Please note that all values here are machine-learned estimates of the indicated method's results, not actual calculations or measurements. Some random noise has been added.

The surrogate r2SCAN meta-GGA work of separation for the Co (0001)/La₂SiO₅ (100) (X1 oxyorthosilicate structure) stack with 5.7 atoms of fluorine per square nanometre between the layers (remark: not checked against measurements) is 0.51 J/m2.
Result for a S interstitial paired with B substituting for Si (Sᵢ–B_Si) in zinc-blende Si₀.₅Ge₀.₅ (F4̄3m, #216, ordered arrangement of the alloy atoms), surrogate HSE06 hybrid DFT level, binding energy for neutral defects (positive means attraction): about 0.51 eV.
Here the pair binding energy (neutral defects, positive if bound) for Zr on Zn's site next to interstitial Ta in wurtzite ZnO (P63mc) is given by surrogate HSE06 hybrid DFT as -0.43 eV.
For the pair stabilization energy (energy saved by combining two neutral defects into a neutral complex) of MoS₂ monolayer containing the carbon adatom and the lithium adatom as nearest neighbours, surrogate HSE06 hybrid DFT yields about 1.7 eV.
The surrogate r2SCAN meta-GGA result for the work of separation (relaxed separated slabs minus the joined interface, per unit area, with the impurity on its preferred side) of the Ag (111)/B-terminated TiB₂ (0001) (aluminium diboride structure) interface with 10.8 atoms/nm² of hydrogen (remark: not checked against measurements) is 0.6 J/m2.
In this work, the binding energy Eb for neutral pair from neutral constituents (positive if bound) for the (La_In + Br_O) complex in InGaZnO4 (P2/m, alloy in an ordered configuration) at the surrogate HSE06 hybrid DFT level is 0.59 eV.
Property: relaxed separation work (lower of the values for leaving the impurity on the film or on the substrate); system: Co (0001) deposited over hydrogen at 13.0 atoms per nm² on PtCoO₂ (01-12) (delafossite structure) (remark: this method has passed no lab check, and failed one on pairs that react); surrogate r²SCAN+rVV10 value: 1.18 J/m2.
For a system consisting of Bi on Ge's site next to C on Ge's site in diamond-cubic Ge (Fd-3m), the surrogate HSE06 hybrid DFT association energy (positive means attraction) for neutral pair from neutral constituents is 0.43 eV.
The surrogate HSE06 hybrid DFT data give the binding energy Eb for neutral defects (energy cost of separating the pair) for platinum at a substitutional site complexed with copper at a substitutional site in germanium (Ge) as 0.4 eV.
For a system consisting of Cu (111) on LiF (110) (rock salt structure) with oxygen at 0.35 monolayer coverage trapped beneath the film (remark: this method failed a lab check: a work of adhesion's change between two substrates), the surrogate r²SCAN+rVV10 relaxed work of separation (cost per unit area of detaching the film, with the impurity on the more favourable face) is about 0.5 J/m2.
The surrogate r2SCAN meta-GGA prediction for the energy of segregation (dopant at the optimal interface site minus dopant in the semiconductor) of V₃Ge on Si (001) with a single chlorine interstitial at the interface (remark: an idealized interface) is about -0.4 eV.
For reference, the surrogate r2SCAN meta-GGA dopant segregation energy (positive if the dopant prefers the semiconductor interior to every interface site) for the Si_Ge substitutional defect at the boundary between Ge (110) and a film of AuGa (remark: an idealized interface) is -0.03 eV.
The value we adopt for the surrogate HSE06 hybrid DFT complex binding energy for neutral pair from neutral constituents (positive if bound) of an Ag–S defect pair (Ag$_{\mathrm{Si}}$–S$_{\mathrm{i}}$) in hafnium orthosilicate (I4$_1$/amd) is about 5.2 eV.
Note on the phosphorus-chromium pair (P_N–Cr_Al) in wurtzite aluminum nitride (P63mc): binding energy of the complex (isolated defects minus complex) for neutral defects with surrogate HSE06 hybrid DFT is 1.6 eV.
